Estimates for ideal, clean interfaces

We ran surrogate r2SCAN+rVV10 on Pd<sub>7</sub>Se<sub>2</sub> (001) (P2<sub>1</sub>/c)/ZrTe (10-10) (P-6m2) and found that its interface separation energy is 1.37 J/m².

When ZrO<sub>2</sub> (111) (Fm-3m)/GaN (0001)B (P6<sub>3</sub>mc) is calculated with surrogate r2SCAN+rVV10, the interface separation energy is 2.54 J/m².

When Pnma IrGe(001) on Fm-3m ThN(100) is calculated with surrogate r2SCAN+rVV10, the interface separation energy is 2.74 J/m².

When W (110) (Im-3m)/HfMo<sub>2</sub> (110) (Fd-3m) is calculated with surrogate r2SCAN+rVV10, the interface separation energy is 5.43 J/m².

When Fddd RuAl2(001) on Fdd2 PtF4(100) is calculated with surrogate r2SCAN+rVV10, the interface separation energy is 4.22 J/m².

When Rh (100) (Fm-3m)/TiC (100) (Fm-3m) is calculated with surrogate r2SCAN+rVV10, the interface separation energy is 3.66 J/m².

When Fd-3m Pd13Te3(100) on Fm-3m Co(111) is calculated with surrogate r2SCAN+rVV10, the interface separation energy is 3.06 J/m².

We ran surrogate r2SCAN+rVV10 on ScPt (111) (Pm-3m)/Zr<sub>5</sub>Si<sub>3</sub> (0001) (P6<sub>3</sub>/mcm) and found that its interface separation energy is 3.87 J/m².

We ran surrogate r2SCAN+rVV10 on ZrSi (001) (Cmcm)/RbHoO<sub>2</sub> (10-14) (R-3m) (remark: this method failed a lab check: work of separation) and found that its interface separation energy is 1.12 J/m².

We ran surrogate r2SCAN+rVV10 on I-42m V3S(100) on R-3m KErTe2(10-14) (remark: this method failed a lab check: work of separation) and found that its interface separation energy is 1.68 J/m².

When TaGe<sub>2</sub> (10-10) (P6<sub>2</sub>22)/Zr<sub>5</sub>Te<sub>4</sub> (100) (I4/m) is calculated with surrogate r2SCAN+rVV10, the interface separation energy is 1.31 J/m².

When CaIr<sub>2</sub>P<sub>2</sub> (10-10) (P3<sub>2</sub>21)/RbNdO<sub>2</sub> (0001) (R-3m) is calculated with surrogate r2SCAN+rVV10, the interface separation energy is 0.72 J/m².